Learned estimates of DFT results for possibly hypothetical materials

## Mn15Ni16Pd (Fm-3m)
ML-DFT-r2SCAN results
rigidity modulus: 76 GPa

## HgBeSe2 (mercury beryllium selenide) (I-42d), F-for-Se substitution, in the growth that favours it most
ML-r2SCAN with HSE06 band edges results
remark: further charges may be stable
formation energy with the Fermi level at midgap: 1.47 eV